formula & symmetry & method & remark & result \\
\hline
AgBa₂P & R-3m, #166 & ML-r2SCAN+rVV10 & - & shear sound velocity 1.63 km s⁻¹ \\
amorphous Co79H21 at 2.796 g/cm³ & - & ML-r2SCAN+rVV10 & a learned potential made the glass & mean bond length ⟨d⟩ 2.138 Å \\
Fe₃Hf₂Pd & R-3m, #166 & ML-r²SCAN & - & absorptance averaged over the solar spectrum in the opaque limit 39.0 % \\
BrCe₄Cl₃O₁₆Sb₄ & Pc, #7 & ML-r2SCAN+U shifted to the HSE06 gap & - & refractive index extrapolated to infinite wavelength 2.15 \\